# Learned estimates of DFT results for possibly hypothetical materials (not first-principles results)

formula & symmetry & functional & remark & result \\
\hline
CoSi2(110)/CdF2(110), coincidence cell 3 & - & ML-r2SCAN+rVV10 with HSE06 band edges & this method failed a lab check & electron barrier 0.28 eV \\
monoclinic BaZrF6 & P2_1/c & ML-HSE06 & - & electronic permittivity 2.32 \\
amorphous Zr82Pb18 oxynitride with 11% N & - & ML-r2SCAN & a learned potential made the glass & static dielectric constant 25.3 \\
tetragonal Sc3MgIn4 & P4/mmm & ML-r2SCAN & - & estimated band gap 0.00 eV \\
amorphous Zr-doped Al2O3 (17 cation % Zr) & - & ML-r2SCAN with HSE06's shift & a learned potential made the glass; this method failed a lab check & estimated Tauc gap 5.61 eV \\
tetragonal Mg4Sb2N & I4/mmm & ML-r2SCAN & - & shear modulus 28.7 GPa \\
V3Be2GaC & Fd-3m & ML-r2SCAN & - & phonon-limited resistivity at 300 K 124 μΩ cm \\
ZrN(100)/La2O2S(0001) & - & ML-r2SCAN+rVV10 with HSE06 band edges & this method failed a lab check & electron barrier 0.53 eV \\